Formula  Symmetry  Case  Theory  Remark  Result
Ge2Pd2U (1 1 2) surface  #139  -  ML-DFT-r2SCAN  -  electron work function 4.22 eV
BeHg4Se5  #82  Se hopping between interstitial positions, path: the easiest  ML-HSE06 on a learned potential's paths  -  migration barrier E_m 0.19 eV
topaz-type Al2F2GeO4  -  Mg substituting for Al  ML-DFT-HSE06  further charges may be stable  ε(0/-1) − E_v 0.93 eV
Al5La3O12  #217  -  ML-DFT-HSE06  -  ε_∞ 3.09